In2SnSr2 [Cmcm]
functional: ML-DFT-r2SCAN
estimated band gap: 0.0 eV

GeInSe [R-3m], chlorine substituting for selenium (ClSe)
functional: ML-DD-RSH-CAM
remark: further charges may be stable
transition level above valence band (+1/0): 0.9 eV

amorphous Sn63Ti21P16 oxide
functional: ML-DFT-r2SCAN
remark: a learned potential made the glass
static dielectric constant: 14

La12Na2Ni2O21 [C2/c]
functional: ML-DFT-r2SCAN
bulk modulus: 108 GPa

ordered Hf0.5Ti0.5O2 [P-1], niobium substituting for hafnium (NbHf)
functional: ML-r2SCAN with HSE06 band edges
remark: further charges may be stable
transition level above valence band (+1/0): 3.8 eV

ordered Sr2Mg0.75Zn0.25S3 [Pmn21]
functional: ML-r2SCAN+rVV10
formation energy: -2.1 eV per atom

Pb (111)–monoclinic tungsten trioxide-type WO3 (−101) interface
functional: ML-r2SCAN+rVV10
remark: this method failed a lab check
work of separation: 0.5 J/m²

melt-quenched amorphous Te0.57Sc0.35Ta0.08O1.865
functional: ML-r2SCAN+rVV10
remark: a learned potential made the glass
density: 5.2 g/cm³

ordered RbTe1.5S3.5 [P-1]
functional: ML-DFT-r2SCAN
formation energy: -0.4 eV per atom

AsPdTe4 [P2/m]
functional: ML-r2SCAN+rVV10
bulk modulus: 50 GPa

MgZnS2 [P-4m2], (112) surface
functional: ML-r2SCAN+rVV10
ionization potential: 6.5 eV

melt-quenched amorphous Pb0.34Sn0.28Hf0.2Si0.18O1.66
functional: ML-r2SCAN with HSE06's shift
remark: a learned potential made the glass; this method failed a lab check
estimated Tauc gap: 3.5 eV